Estimates, from a fitted model

# ML-estimated mean atomic volume [Å³]; ML-estimated melting point [K]; ML-estimated bulk modulus K [GPa]; ML-estimated energy of formation [eV per atom]; ML-estimated Vickers hardness [GPa]
MnH₂Ba₃OF₉: 14.34 990 45.7 -3.3 2.5
Mn₁₂Zr₂P₇ [P-6]: 12.96 1600 133 -0.70 8
CoCrAsH₄O₄: 10.17 850 55 -1.2 4.0
Ba₂LaIn₂O₆Cl: 17.44 1800 87 -2.7 4.4
B₂Ba₃O₉Rh₂: 13.91 1700 88 -2.5 6.7
Mg2CuP2O9: 11.34 1400 78 -2.5 8
Na₂P₃H₇O₉: 11.10 570 25.3 -1.7 2.0
NSeCl₉: 25.8 270 9.4 -0.13 0.62
Be₃Sr₃CsB₃O₉F₄: 12.73 1500 69 -3.2 5.8
Sr₀.₉₈Mg₀.₀₂LaI₄: 39.4 1000 22.3 -1.8 0.9
Ca₂As₂Ir₂OF₂: 16.35 1500 95 -2.1 5.5
RbSiHO3: 14.21 940 36.6 -2.4 3.0
Cs₂H₁₆Pb₃Ca₄Cl₈N₄: 17.59 700 18.9 -1.0 1.2
O₈H₅F: 9.99 250 13.0 -0.32 1.0
Ga₂MnSr₄S₆F₄ [Cmce]: 19.60 1400 61 -2.5 2.9
GaS₂NCl₄: 27.1 300 9.0 -0.55 0.9
Rb2Ba3V4O13.86Se0.14: 17.44 1300 42.7 -2.7 3.2
Ca₃MgSr₂: 43.1 910 18.1 -0.07 0.73
Zn₄BaAs₄O₇F₁₆: 12.80 860 43.5 -2.4 2.9
CrNaSF₄: 14.54 830 29.7 -2.5 2.8
CuCs₃PCO₇: 18.67 1000 30.2 -2.0 3.1
Se2SClO2: 21.7 380 13.4 -0.59 1.0
YNaKF₅: 15.46 1100 40.6 -3.7 1.5
Ga₅RbH₅: 17.15 550 23.5 -0.15 2.2